Compound & Space group & System & Method & Remark & Result \\
\hline
LiZn$_{2}$ScS$_{4}$ & P3m1 & - & ML-G0W0 with spin-orbit coupling & - & predicted energy gap 3.04 eV \\
SiAs4Se8 & F-43m & - & ML-r2SCAN and r2SCAN+rVV10 & - & static k value 29.0 \\
BeCdSn$_{2}$As$_{4}$ & I$\bar{4}$ & Ge replacing As, in the growth that favours it most & ML-r2SCAN+rVV10 with HSE06 band edges & further charges may be stable & defect formation energy E^f for a mid-gap Fermi level 0.84 eV \\
CoInTaSe$_{3}$ & P2$_{1}$/m & - & ML-HSE & - & predicted energy gap 0.14 eV \\
(210) LaAuC$_{2}$ surface & P4$_{1}$ & - & ML-r²SCAN & - & surface energy 0.85 J m-2 \\
BaPbS$_{2}$ & C2/c & - & ML-HSE06 with spin-orbit coupling where it matters, averaged at 300 K, over all directions & - & direction-averaged hole mass from HSE06 0.60 m0 \\
Nb$_{9}$V$_{2}$Sb$_{2}$C$_{6}$S$_{2}$ & R3m & - & ML-r²SCAN & - & enthalpy of formation -0.72 eV per atom \\
a-Ge$_{36}$Te$_{17}$Se$_{47}$ & - & - & ML-r2SCAN+rVV10 & a learned potential made the glass & formation energy E$_{f}$ -0.12 eV per atom \\
(3$\bar{2}$$\bar{1}$2) N$_{3}$Se$_{3}$F$_{3}$ surface & R$\bar{3}$ & - & ML-r2SCAN+rVV10 & - & surface energy 0.16 J m-2 \\
InAs/MgSe, coherently strained to (110)-oriented InAs & - & - & ML-HSE06+SOC & this method failed a lab check & conduction-band edge of MgSe above that of InAs 1.22 eV \\
(110) SrTl$_{4}$Pb$_{7}$I$_{4}$O$_{8}$ surface & C2/c & - & ML-r2SCAN+rVV10 & - & E$_{vac}$ − E$_{VBM}$ 5.16 eV \\
La6Ni2Pd & P4/n & - & ML-r²SCAN & - & bulk elastic modulus 39.3 GPa \\
ZrVSi contact to Si(110) & - & - & ML-r2SCAN with HSE06 band edges & this method failed a lab check & Φ$_{Bn}$ 0.35 eV \\
Sr$_{2}$Ca$_{3}$La$_{2}$Ni & P6/mmm & - & ML-r²SCAN & - & ω$_{p}$ 1.76 eV \\
Ba in Ru at 600 K & - & - & ML-r²SCAN & - & free energy of grain boundary segregation -1.92 eV \\
BeTe & F-43m & interstitial H, in the growth that favours it most & ML-r2SCAN with HSE06 band edges & further charges may be stable & defect formation energy E^f for a mid-gap Fermi level 2.01 eV \\